ML estimates for possibly hypothetical materials (not calculations).

We ran ML-r2SCAN with HSE06 band edges on NbRh3 on ZnS(110) (remark: this method failed a lab check) and found that its electron barrier is 1.3 eV.
When the Mo3Os/Ge (110) interface is calculated with ML-r2SCAN with HSE06 band edges (remark: this method failed a lab check), the electron barrier is 0.6 eV.
We ran ML-r2SCAN with HSE06 band edges on the LaPb3/H-terminated diamond (100) interface (remark: this method failed a lab check) and found that its electron barrier is 4.6 eV.
When the LaPt2/CdZnTe2 (001) interface is calculated with ML-r2SCAN with HSE06 band edges (remark: this method failed a lab check), the electron barrier is 0.3 eV.
We ran ML-r2SCAN with HSE06 band edges on the WNi4/GaAs (100) interface (remark: this method failed a lab check) and found that its electron barrier is 0.7 eV.
When Ti3Pd5 on ZnO(000-1) is calculated with ML-r2SCAN with HSE06 band edges (remark: this method failed a lab check), the electron barrier is 0.2 eV.
When NbRh on 4H-SiC(0001) is calculated with ML-r2SCAN with HSE06 band edges (remark: this method failed a lab check), the electron barrier is 1.2 eV.
When the HfPt3/6H-SiC (0001) interface is calculated with ML-r2SCAN with HSE06 band edges (remark: this method failed a lab check), the electron barrier is 1.5 eV.